Estimates, from a fitted model

For each compound: ML-estimated elastic constant c13 [GPa]; ML-estimated thermal conductivity [W/(cm K)]; ML-estimated formation enthalpy [eV/atom]; ML-estimated highest zone-center phonon frequency [cm⁻¹]
LiAlF4 (lithium tetrafluoroaluminate) = 54, 0.070, -3.72, 687
MnI4 = 8, 0.0094, -0.43, 194
Ca2La2CoSe2O12 = 67, 0.0203, -2.38, 823
tungsten molybdenum oxide (W0.4Mo0.6O2) = 180, 0.134, -2.08, 749
BaSn3ClF7 = 19, 0.0069, -2.68, 487
NaBrF6 = 12, 0.0112, -1.42, 598
intermetallic Mg0.99Mn0.01 = 21, 1.00, 0.00, 270
Tl0.8Bi0.2 (P63/mmc) = 30, 0.162, -0.02, 83.1
FeBiSb3S8 = 20, 0.0093, -0.33, 350
lutetium tantalum antimonide (LuTa3Sb2) = 90, 0.107, -0.43, 213
Cl2ZnO8 = 18, 0.0190, -0.38, 1206
intermetallic Nb1.65Mn1.35 = 75, 0.218, -0.13, 288
intermetallic EuSc2 = 21, 0.056, -0.07, 187
As0.98N0.02 = 35, 0.067, 0.02, 353
magnesium indium telluride (Mg3In2Te6) = 19, 0.0145, -0.73, 273
ScI3 (scandium triiodide) = 7.5, 0.0124, -1.40, 248
KBTe2 = 10, 0.0178, -0.40, 800
TmFO = 90, 0.054, -4.23, 540
Cu3SiO5 = 80, 0.0460, -1.58, 1001
Be2GeTe4 (R-3, #148) = 29, 0.0351, -0.32, 506
Al4Ba2Ca2O12Si = 65, 0.0182, -3.45, 993
intermetallic Mn3.4Sn0.6 = 33, 0.059, -0.03, 268